Surrogate-model predictions

ML-predicted HSE06 hybrid DFT gives the (Te_Ge–Te_Ge) defect complex in germanium (Ge) a complex binding energy (p-type limit, EF = Ev, isolated defects minus complex) of -1.63 eV.